Rough figures, taken from calculations and perturbed at random

Ba on Hf's site next to interstitial H in monoclinic HfO2 [P21/c] was studied in approximate DFT-HSE06, where its binding energy (positive if they attract) (Ba_Hf(-2) + H_i(-1) → Ba_Hf–H_i(-3)) equals 0.28 eV.